Machine-learning estimates, not calculations

| compound | functional | remark | result |
|---|---|---|---|
| P63/mmc Ru(0001) on Pnma YAlO3(110) | ML-r2SCAN+rVV10 | this method failed a lab check: work of separation | work per unit area to separate the interface into two free surfaces 1.18 J m⁻² |
| film of tetragonal SrGa₄ (101) on NaCl-type gadolinium antimonide (100) | ML-r2SCAN+rVV10 | - | work per unit area to separate the interface into two free surfaces 1.31 J m⁻² |
| tantalum (110) on top of Al-terminated aluminium diboride-structured aluminum diboride (0001) | ML-r2SCAN+rVV10 | this method has passed no lab check, and failed one on pairs that react | reversible work per unit area to separate the interface into two free surfaces 4.55 J m⁻² |
| C2/m CoGe(001) on P63/mmc Ta2GaC(0001) | ML-r2SCAN+rVV10 | - | work per unit area to separate the interface into two free surfaces 4.5 J m⁻² |